{"formula": "La2NiCu3(1 2 2) surface", "sg": "Pmm2", "xc": "an ML model of the study of adsorption in HSE06 (starting from r2SCAN's structures)", "adsorption energy of O by HSE06 [eV]": -1.98}
{"formula": "interface between Ce (111) and ZrO2-ended BaZrO3 (001)", "xc": "ML-r2SCAN+rVV10 with HSE06 band edges", "electron barrier [eV]": 0.46}
{"formula": "LaSe (100) [Fm-3m]/ZnO (0001)A [P63mc] interface", "xc": "ML-r2SCAN+rVV10 with HSE06 band edges", "remark": "this method failed a lab check", "electron barrier [eV]": -0.08}
{"formula": "crystalline MoNbC2 on amorphous ZrO2 with 7 O/nm² between them", "xc": "ML-r2SCAN meta-GGA", "remark": "a learned potential made the glass", "unrelaxed work of separation [J/m²]": 2.67}
{"formula": "Nd4N2Te3", "sg": "C2/c", "case": "at 300 K", "xc": "ML-r2SCAN meta-GGA", "isotopically pure lattice thermal conductivity [W/(m K)]": 1.51}
{"formula": "BePt on top of a-SiO2", "xc": "ML-r2SCAN meta-GGA", "remark": "a learned potential made the glass; this method failed a lab check", "effective work function [eV]": 4.33}
{"formula": "a-(GeO2)0.6(HfO2)0.27(SiO2)0.13", "xc": "ML-r2SCAN with HSE06's shift", "remark": "a learned potential made the glass; this method failed a lab check", "predicted Tauc gap [eV]": 5.08}
{"formula": "BaZnO2", "sg": "Cmcm", "xc": "ML-r2SCAN meta-GGA", "mean linear thermal expansion at 300 K [ppm/K]": 12.5}
{"formula": "a-Ge55Te24Se21", "xc": "ML-r2SCAN+rVV10", "remark": "a learned potential made the glass", "formation energy [eV/atom]": 0.02}
{"formula": "Cu2BeSiSe4", "sg": "I-4", "xc": "ML-r2SCAN meta-GGA", "remark": "without LO-TO splitting", "highest zone-center phonon frequency [cm⁻¹]": 495}
{"formula": "PtSn4 on a H-terminated diamond (111) substrate", "xc": "ML-r2SCAN meta-GGA", "interface energy [J/m²]": -0.42}
{"formula": "a-(B2O3)0.76(Ta2O5)0.24", "xc": "ML-r2SCAN+rVV10", "remark": "a learned potential made the glass", "density [g/cm³]": 3.77}
{"formula": "RbF (100) [Fm-3m] on Lu2Si2O7 (110) [C2/m]", "xc": "ML-r2SCAN+rVV10 with HSE06 band edges", "valence offset (film less substrate) [eV]": -1.97}
{"formula": "HfTiSiN", "sg": "P4/nmm", "xc": "ML-r2SCAN meta-GGA", "shear modulus [GPa]": 91}
{"formula": "crystalline HfTiC2 on top of a-Al2O3, with 4.5 interfacial O atoms per nm²", "xc": "ML-r2SCAN meta-GGA", "remark": "a learned potential made the glass", "unrelaxed work of separation [J/m²]": 2.95}
{"formula": "Rb3Gd(VO4)2", "sg": "P-3m1", "xc": "ML-r2SCAN meta-GGA", "hole mass [m_e]": 5.2}